# Estimates from a network trained on simulations for real and hypothetical materials

Formula; Symmetry; Theory; Result
Bi1 Ga1 O3; P6_3/mmc; ML-r2SCAN shifted to the HSE06 gap; energy at which direct absorption first reaches 1 per micrometre 3.7 eV
P63/mmc Mo2GaC(0001) on P63/mmc BN(0001); -; ML-r2SCAN+rVV10; interfacial dipole energy 1.5 eV